# Predictions of a model fitted to DFT for known or invented materials

Task: estimate the ML-r2SCAN result for orthorhombic barium fluorogermanate (BaGeF₆) in Cmme.
Answer: distance to the next conduction band 1.33 eV

Q: What does ML-r2SCAN+rVV10 give for C4H8BrN3O in P21/c?
A: The distance to the next conduction band is 0.01 eV.

Task: estimate the ML-r2SCAN+rVV10 result for Cs7NaH2Cl4F2 in Pnc2.
Answer: distance to the next conduction band 0.12 eV

Task: estimate the ML-r2SCAN+rVV10 result for orthorhombic La₄P₃CSe₃N₃ in Pnma.
Answer: distance to the next conduction band 0.00 eV